Approximate values from a learned model (not calculations).

Q: What does ML-r2SCAN+rVV10 with HSE06 band edges give for tetragonal Pr2O2Te(101)/cubic InP(100), lattice match 2 (remark: 4f levels left out)?
A: The VBM of Pr2O2Te relative to InP is -0.01 eV.

Task: estimate the ML-r2SCAN+rVV10 with HSE06 band edges result for cubic NaF(100)/trigonal Ge2Sb2Te5(0001), lattice match 2.
Answer: VBM of NaF relative to Ge2Sb2Te5 -3.88 eV

Q: What does ML-r2SCAN+rVV10 with HSE06 band edges give for cubic Na2S(110)/hexagonal MoSe2(0001)?
A: The VBM of Na2S relative to MoSe2 is -0.38 eV.

Q: What does ML-r2SCAN+rVV10 with HSE06 band edges give for tetragonal AgInS2(110)/orthorhombic ZnAs(010)?
A: The VBM of AgInS2 relative to ZnAs is -0.99 eV.

Q: What does ML-r2SCAN+rVV10 with HSE06 band edges give for R-3m NaHF2(11-20) on Fd-3m La2Zr2O7(110)?
A: The VBM of NaHF2 relative to La2Zr2O7 is -3.36 eV.

Task: estimate the ML-r2SCAN+rVV10 with HSE06 band edges result for cubic SrO(100)/orthorhombic LiC(011).
Answer: VBM of SrO relative to LiC 0.77 eV

Q: What does ML-r2SCAN+rVV10 with HSE06 band edges give for tetragonal WO3(001)/orthorhombic Si2CN4(100)?
A: The VBM of WO3 relative to Si2CN4 is -1.31 eV.

Task: estimate the ML-r2SCAN+rVV10 with HSE06 band edges result for cubic NaCl(100)/orthorhombic ThS2(100).
Answer: VBM of NaCl relative to ThS2 -1.70 eV

Task: estimate the ML-r2SCAN+rVV10 with HSE06 band edges result for stannite-type Cu2CdGeTe4(110)/cubic TiPtGe(110), lattice match 2.
Answer: VBM of Cu2CdGeTe4 relative to TiPtGe -0.04 eV

Q: What does ML-r2SCAN+rVV10 with HSE06 band edges give for rhombohedral CuInO2(01-12)/trigonal SrGeTeO6(0001)?
A: The VBM of CuInO2 relative to SrGeTeO6 is 1.34 eV.

Q: What does ML-r2SCAN+rVV10 with HSE06 band edges give for trigonal Pr2O2Se(01-11)/spinel MgSc2S4(110) (remark: 4f levels left out)?
A: The VBM of Pr2O2Se relative to MgSc2S4 is 0.89 eV.

Q: What does ML-r2SCAN+rVV10 with HSE06 band edges give for cubic BaO(100)/cubic K2O(111)?
A: The VBM of BaO relative to K2O is -0.46 eV.